Approximate values from a learned model for possibly hypothetical materials (not first-principles results).

ML-r2SCAN+rVV10 gives the palladium ditelluride/monolayer platinum disulfide contact a work of separation without relaxation of 0.27 J m⁻².

ML-r2SCAN+rVV10 predicts that the vanadium disulfide/monolayer platinum ditelluride contact has a work of separation without relaxation of 0.34 J m⁻².

ML-r2SCAN+rVV10 gives the nickel monoaluminide (110)/monolayer indium monoselenide contact a work of separation without relaxation of 0.37 J m⁻².

ML-r2SCAN+rVV10 gives monolayer ZrNCl on Cd(10-10) a work of separation without relaxation of 0.29 J m⁻².

ML-r2SCAN+rVV10 predicts that monolayer PdS2 on NiSi2(110) has a work of separation without relaxation of 0.71 J m⁻².

ML-r2SCAN+rVV10 gives the titanium(0001)/monolayer bismuth selenide contact a work of separation without relaxation of 5.69 J m⁻².

ML-r2SCAN+rVV10 gives the titanium ditelluride/monolayer lead iodide contact a work of separation without relaxation of 0.20 J m⁻².

ML-r2SCAN+rVV10 gives the arsenic(01-12)/monolayer zirconium trisulfide contact a work of separation without relaxation of 0.35 J m⁻².

ML-r2SCAN+rVV10 predicts that monolayer ZrS3 on Ti3C2Cl2 has a work of separation without relaxation of 0.27 J m⁻².

ML-r2SCAN+rVV10 gives the platinum(110)/monolayer bismuth oxybromide contact a work of separation without relaxation of 0.72 J m⁻².

ML-r2SCAN+rVV10 predicts that the tantalum carbide (100)/monolayer zirconium nitride chloride contact has a work of separation without relaxation of 0.70 J m⁻².

ML-r2SCAN+rVV10 predicts that the zirconium silicon selenide/monolayer tin monoxide contact has a work of separation without relaxation of 0.34 J m⁻².

ML-r2SCAN+rVV10 predicts that the tin(100)/monolayer zirconium disulfide contact has a work of separation without relaxation of 0.47 J m⁻².

ML-r2SCAN+rVV10 predicts that the rhenium(10-10)/monolayer molybdenum ditelluride contact has a work of separation without relaxation of 1.61 J m⁻².

ML-r2SCAN+rVV10 predicts that the iridium oxide (110)/monolayer α-In2Se3 (tetrahedral indium down) contact has a work of separation without relaxation of 1.08 J m⁻².

ML-r2SCAN+rVV10 predicts that the tin(100)/monolayer zirconium nitride chloride contact has a work of separation without relaxation of 0.29 J m⁻².

ML-r2SCAN+rVV10 gives monolayer α-In2Se3 (octahedral In down) on graphite a work of separation without relaxation of 0.32 J m⁻².

ML-r2SCAN+rVV10 gives the CuZn(110)/monolayer antimonene contact a work of separation without relaxation of 0.89 J m⁻².

ML-r2SCAN+rVV10 predicts that monolayer α-In2Se3 (tetrahedral In down) on Ni(111) has a work of separation without relaxation of 1.28 J m⁻².

ML-r2SCAN+rVV10 gives the osmium(0001)/monolayer gallium(II) sulfide contact a work of separation without relaxation of 1.03 J m⁻².

ML-r2SCAN+rVV10 gives the Ta2Se/monolayer h-BN contact a work of separation without relaxation of 0.30 J m⁻².

ML-r2SCAN+rVV10 predicts that monolayer arsenene on Ir(111) has a work of separation without relaxation of 1.99 J m⁻².

ML-r2SCAN+rVV10 predicts that the nickel(111)/monolayer WSSe (S side down) contact has a work of separation without relaxation of 1.26 J m⁻².

ML-r2SCAN+rVV10 predicts that the aluminum(111)/monolayer palladium diselenide contact has a work of separation without relaxation of 2.28 J m⁻².

ML-r2SCAN+rVV10 predicts that the rhodium ditelluride/monolayer gallium telluride contact has a work of separation without relaxation of 0.28 J m⁻².

ML-r2SCAN+rVV10 gives the cadmium(0001)/monolayer MoSSe (S side down) contact a work of separation without relaxation of 0.51 J m⁻².

ML-r2SCAN+rVV10 predicts that the vanadium ditelluride/monolayer phosphorene contact has a work of separation without relaxation of 0.30 J m⁻².

ML-r2SCAN+rVV10 predicts that the lead(111)/monolayer antimony telluride contact has a work of separation without relaxation of 0.45 J m⁻².

ML-r2SCAN+rVV10 gives the zirconium silicon selenide/monolayer gallium selenide contact a work of separation without relaxation of 0.26 J m⁻².

ML-r2SCAN+rVV10 predicts that the niobium(100)/monolayer zirconium nitride chloride contact has a work of separation without relaxation of 1.17 J m⁻².

ML-r2SCAN+rVV10 predicts that the iron(110)/monolayer tin disulfide contact has a work of separation without relaxation of 5.84 J m⁻².

ML-r2SCAN+rVV10 gives monolayer BiOBr on Ni(111) a work of separation without relaxation of 0.53 J m⁻².